Machine-learning estimates, not calculations

Hf₃Te₂(001)/Mg₄Nb₂O₉(0001)
functional: surrogate r2SCAN+rVV10
remark: this method failed a lab check: work of separation
work of separation W_sep: 0.39 J/m2

NiS(112̄0)/ZrB₁₂(110)
functional: surrogate r2SCAN+rVV10
work of separation W_sep: 2.34 J/m2

P6/mmm LaGa2(10-11) on Pnma NiSi(001)
functional: surrogate r2SCAN+rVV10
work of separation W_sep: 2.31 J/m2

GaAs(110)/TiCoSb(100)
functional: surrogate r2SCAN+rVV10
work of separation W_sep: 1.45 J/m2

NbIr₃(110)/HoRh(110)
functional: surrogate r2SCAN+rVV10
work of separation W_sep: 4.31 J/m2

Pm-3m ZrRu(100) on Fm-3m YN(100)
functional: surrogate r2SCAN+rVV10
remark: this method failed a lab check: work of separation
work of separation W_sep: 2.29 J/m2

ZrRh₃(100)/RbAgO(110)
functional: surrogate r2SCAN+rVV10
remark: this method failed a lab check: work of separation
work of separation W_sep: 1.49 J/m2

WB(001)/Ag₂MoO₄(110)
functional: surrogate r2SCAN+rVV10
remark: this method failed a lab check: work of separation
work of separation W_sep: 1.92 J/m2

W₂C(010)/Cu(111)
functional: surrogate r2SCAN+rVV10
work of separation W_sep: 4.03 J/m2

YbHg(110)/SrPd₅(0001)
functional: surrogate r2SCAN+rVV10
work of separation W_sep: 3.34 J/m2

Au(111)/YPd₃(111)
functional: surrogate r2SCAN+rVV10
work of separation W_sep: 2.99 J/m2

MgCu₂(110)/InP(110)
functional: surrogate r2SCAN+rVV10
remark: this method failed a lab check: work of separation
work of separation W_sep: 1.97 J/m2

K(111)/BaMg₂Sb₂(0001)
functional: surrogate r2SCAN+rVV10
remark: this method failed a lab check: work of separation
work of separation W_sep: 0.46 J/m2

Cmcm CrB(111) on P4mm BaTiO3(100)
functional: surrogate r2SCAN+rVV10
remark: this method failed a lab check: work of separation
work of separation W_sep: 1.72 J/m2

CuAu(001)/Ti₃InN(111)
functional: surrogate r2SCAN+rVV10
work of separation W_sep: 3.42 J/m2

WB₂(0001)/AlB2-type YSi₂(112̄0)
functional: surrogate r2SCAN+rVV10
work of separation W_sep: 3.59 J/m2

SnSe₂(0001)/BaCO₃(100)
functional: surrogate r2SCAN+rVV10
work of separation W_sep: 0.25 J/m2

SiGe(110)/Sr₂NBr(101̄4)
functional: surrogate r2SCAN+rVV10
work of separation W_sep: 0.98 J/m2

Ni₃C(011̄2)/CeO₂(111)
functional: surrogate r2SCAN+rVV10
remark: this method failed a lab check: work of separation
work of separation W_sep: 2.02 J/m2

SrAg₅(0001)/ZrTe₃(001)
functional: surrogate r2SCAN+rVV10
work of separation W_sep: 1.14 J/m2

Cu₂GeS₃(010)/CaI₂(0001)
functional: surrogate r2SCAN+rVV10
work of separation W_sep: 0.23 J/m2

CaAg(010)/V₂GaC(0001)
functional: surrogate r2SCAN+rVV10
work of separation W_sep: 2.22 J/m2

AlB₂(0001)/NiSi₂(111)
functional: surrogate r2SCAN+rVV10
work of separation W_sep: 1.71 J/m2

1T'-MoTe₂(001)/Fe₃Al₂Si₄(001)
functional: surrogate r2SCAN+rVV10
work of separation W_sep: 1.49 J/m2